Compound & Space group & Method & Absorptive part of the interband relative permittivity at 2 eV \\
\hline
ZrPtSi₆ & P4/mmm & ML-DFT (r2SCAN) & 28.9 \\
Ni3Pt4Ag2 & C2/m & ML-DFT (r2SCAN) & 20.0 \\